Predictions of a model fitted to DFT (not first-principles results)

We ran ML-r²SCAN+rVV10 on Ba(110) on NaTaO3(120) (orthorhombic perovskite structure) (remark: this method failed a lab check) and found that its work of separation (WoS) is 1.32 J/m^2.
We ran ML-DFT (r2SCAN) on tetragonal Mg4CuIn3 (space group P4/mmm, no. 123) and found that its ωp is 8.29 eV.
We ran ML-r²SCAN+U on triclinic MgVF6 (space group P-1, no. 2) (remark: without LO-TO splitting) and found that its highest Γ-point phonon frequency is 665 cm-1.
When amorphous silicon aluminum yttrium lanthanum oxynitride (Al/(Si+Al+Y+La) = 0.23, Y/(Si+Al+Y+La) = 0.1, La/(Si+Al+Y+La) = 0.08, N/(N+O) = 0.12) is calculated with an ML model of a learned potential, the density is 3.16 g cm⁻³.
When amorphous aluminum lanthanum yttrium hafnium oxynitride (La/(Al+La+Y+Hf) = 0.13, Y/(Al+La+Y+Hf) = 0.09, Hf/(Al+La+Y+Hf) = 0.08, N/(N+O) = 0.46) is calculated with ML-DFT (r2SCAN) (remark: a learned potential made the glass), the static dielectric constant is 14.2.
When monoclinic K2Cd2Si2O7(11-1) (space group C2/c, no. 15) is calculated with ML-r²SCAN+rVV10, the VBM depth below vacuum is 4.92 eV.
When amorphous Zn90B10 oxide is calculated with ML-r²SCAN+rVV10 (remark: a learned potential made the glass), the Young's modulus of elasticity is 84 GPa.
We ran ML-r²SCAN+rVV10 on a-Ta0.39Nb0.28Si0.25Pb0.08O2.26 (remark: a learned potential made the glass) and found that its formation energy per atom (E_form) is -2.88 eV/atom.